Compound  Theory  Remark  Result
GaAs/In0.0625Al0.9375As0.1875P0.8125 heterostructure grown on Al0.1875Ga0.8125As(110)  ML-HSE06+SOC  this method failed a lab check  hole barrier from the first layer into the second 0.81 eV
InAs/InAlN (25% In) heterostructure grown on AlN(0001)  ML-HSE06+SOC  this method failed a lab check  electron barrier from the first layer into the second 0.89 eV